Estimated by a model fitted to DFT

ML-predicted HSE06 gives Lu on the Zr sublattice adjacent to C on the O sublattice in monoclinic ZrO2 (remark: shallow levels aren't counted) a +2/0 level below the conduction band minimum of 2.04 eV. ML-estimated HSE06 gives a Cr_i interstitial paired with a Cu_i interstitial in c-Si (remark: shallow levels aren't counted) a ε(+1/0) measured down from the conduction band edge of 0.07 eV. ML-HSE06 predicts that Bi on C's site next to Ga on Si's site in 4H-SiC (remark: shallow levels aren't counted) has a +1/0 level below the conduction band minimum of 2.16 eV. estimated HSE06 gives S on N's site next to interstitial Be in bulk hexagonal BN (remark: shallow levels aren't counted) a transition level below conduction band (0/-1) of 0.36 eV. surrogate DFT-HSE06 gives a vanadium interstitial adjacent to a substitutional tungsten impurity at the hafnium site in monoclinic HfO2 [P21/c, monoclinic] (remark: shallow levels aren't counted) a (2+/+) charge transition level below the CBM of 2.44 eV. ML-estimated HSE06 predicts that a single H interstitial next to one Fe atom in place of a host Al atom in alpha-Al2O3 (remark: shallow levels aren't counted) has a charge transition level (+1/0) below the conduction band minimum of 4.89 eV. estimated HSE06 gives the N-on-O substitution and an interstitial H atom on neighbouring sites in cassiterite (SnO2) (remark: shallow levels aren't counted) a depth of the +5/+1 level below the CBM of 2.39 eV. estimated HSE06 gives C replacing an O atom next to a Se_O substitution in β-Ga2O3 [C2/m] (remark: shallow levels aren't counted) a +6/+4 transition level relative to the CBM (downward) of 3.24 eV. ML-HSE06 predicts that a nearest-neighbor pair of a Sr atom occupying a Mo site and a Ga atom occupying a Mo site in bulk 2H-MoS2 (remark: shallow levels aren't counted) has a transition level below conduction band (-2/-3) of 0.51 eV. surrogate HSE06 gives interstitial Ni beside La at a Hf site in hafnon, HfSiO4 (remark: shallow levels aren't counted) a charge transition level (-1/-3) below the conduction band minimum of 0.37 eV. estimated HSE06 predicts that the Ag_Zn-Si_In pair in InGaZnO4 [P2/m] (an ordered alloy) (remark: shallow levels aren't counted) has a distance of the +2/+1 level below the conduction band of 2.92 eV. surrogate HSE06 predicts that Re on La's site next to Sn on Al's site in rhombohedral LaAlO3 (remark: shallow levels aren't counted) has a +1/0 thermodynamic level below the CBM of 1.15 eV. ML-estimated HSE06 predicts that Ag on W's site next to interstitial F in 2H-WS2 [P63/mmc] (remark: shallow levels aren't counted) has a -2/-3 thermodynamic level below the CBM of 0.11 eV.